formula; space group; system; theory; remark; result
amorphous (P₂O₅)₀.₂₉(SiO₂)₀.₄₃₉(CaO)₀.₂₇₁; -; -; ML-r2SCAN+rVV10; a learned potential made the glass; elastic modulus 54 GPa
orthorhombic CuTe (001) on a rhombohedral TlSbTe₂ (10-14) substrate; -; -; ML-r2SCAN+rVV10 with HSE06 band edges; this method failed a lab check; electron injection barrier 0.3 eV
Ga₄Sn; I4/m; -; ML-DFT (r2SCAN); -; free-carrier plasma frequency 9.7 eV
ZnSe/InAs heterojunction, (110) orientation, at the in-plane lattice constant of InAs; -; -; ML-HSE06 + SOC; this method failed a lab check; conduction band lineup (InAs measured from ZnSe) -0.4 eV
R-3m Ti8C5(0001) on Pn-3m SiC2N4(111); -; -; ML-r2SCAN+rVV10 with HSE06 band edges; this method failed a lab check; electron injection barrier 2.7 eV
IrGa; Pm-3m; -; ML-r2SCAN, quasi-harmonic to first order; -; r²SCAN orientation-averaged coefficient of linear thermal expansion at 300 K 11 ×10⁻⁶ K⁻¹
tetragonal AgMg2InTe4; No. 121; samarium at the silver position; ML-r2SCAN+rVV10 with HSE06 band edges; "further charges may be stable; 4f levels left out"; (0/+) defect level above the top of the valence band 1.8 eV
Ag₃Sn₃Y₁₀; P-62m; -; ML-DFT (r2SCAN); -; B_0 62 GPa
amorphous Ga₁₇Sb₇Te₇₆ (at.%); -; -; ML-r2SCAN+D3; a learned potential made the glass; energy of formation -0.1 eV atom⁻¹
NNbS₃Zr; Pca2₁; -; ML-hybrid DFT (HSE06); -; ε(0) 24
W2Ge; P-31m; W migration by the vacancy mechanism, path: the easiest; ML-r2SCAN on a learned potential's paths; -; activation energy for migration 2.5 eV
TcTa3(PO4)6; R3; -; ML-PBEsol+U; -; ε(0) 10
Ba₅Sb₂Te; Cmcm; -; ML-r2SCAN+rVV10; -; free-carrier plasma frequency 0.7 eV
Be₂C₃Si₂; P4₂/nmc; -; ML-DFT (r2SCAN); -; r2SCAN-calculated ε_inf 7.2
iron mononitride; P6₃/mmc; (11-22) facet; ML-DFT (r2SCAN); -; work function φ 4.8 eV
PdS₄Zr₂; Fdd2; -; ML-DFT (r2SCAN); -; estimated bandgap 0.7 eV